# Values estimated by a neural network for possibly hypothetical materials

crystal & space group & theory & ideal solar cell efficiency for a 0.5 μm thick absorber with direct absorption only [%] \\
\hline
triclinic Al$_4$H$_5$P$_3$S & P$\bar{1}$ & ML-r2SCAN+rVV10 shifted to the HSE06 gap & 1.2 \\